A fitted model's guesses for known or invented materials (not simulated directly)

Calculations on Ba₂GeTe₂S₂ (P2₁/m) (300 K) with ML-r2SCAN+rVV10 yield a four phonon percent of heat carrying phonons scattering of 9.7.
With ML-r2SCAN+rVV10, we obtain for ordered In₀.₅Ga₀.₅Se (Pnnm) (300 K) a four phonon percent of heat carrying phonons scattering of 9.3.
With ML-r2SCAN+rVV10, we obtain for CsScCdSe₃ (Cmcm) (300 K) a four phonon percent of heat carrying phonons scattering of 14.1.
With ML-r2SCAN+U, we obtain for MgFeRhO₄ (P4₁22) (300 K) a four phonon percent of heat carrying phonons scattering of 2.66.
With ML-r2SCAN+rVV10, we obtain for Bi₂Te₂S (P1̄) (300 K) a four phonon percent of heat carrying phonons scattering of 10.6.
Calculations on BaY2PdO5 (P4/mbm) (at 300 K) with ML-DFT (r2SCAN) yield a four phonon percent of heat carrying phonons scattering of 10.3.
Calculations on CuMnGaSe3 (Cm) (at 300 K) with ML-DFT (r2SCAN) yield a four phonon percent of heat carrying phonons scattering of 16.5.
With ML-DFT (r2SCAN), we obtain for Sr₂Zn₂Mo₂PdO₁₂ (Cm) (300 K) a four phonon percent of heat carrying phonons scattering of 17.6.
With ML-r2SCAN+U, we obtain for GaGeNbO₆ (P4₂nm) (300 K) a four phonon percent of heat carrying phonons scattering of 4.80.
Calculations on TlBiS₂ (P6₃/mmc) (300 K) with ML-DFT (r2SCAN) yield a four phonon percent of heat carrying phonons scattering of 16.1.
Calculations on Sc₂TiVO₆ (R3) (300 K) with ML-r2SCAN+U yield a four phonon percent of heat carrying phonons scattering of 3.17.
Calculations on KSr4Si3OsS6 (C2/m) (at 300 K) with ML-DFT (r2SCAN) yield a four phonon percent of heat carrying phonons scattering of 10.0.
Calculations on SrAgAuPbS4 (C2) (at 300 K) with ML-r2SCAN+rVV10 yield a four phonon percent of heat carrying phonons scattering of 18.4.
Calculations on BaZn₂F₆ (R3̄) (300 K) with ML-r2SCAN+U yield a four phonon percent of heat carrying phonons scattering of 12.8.
With ML-DFT (r2SCAN), we obtain for Mg2NiN2 (I4/mmm) (at 300 K) a four phonon percent of heat carrying phonons scattering of 7.1.
With ML-DFT (r2SCAN), we obtain for SrSc₂Si₃O₁₀ (P2₁/m) (300 K) a four phonon percent of heat carrying phonons scattering of 5.8.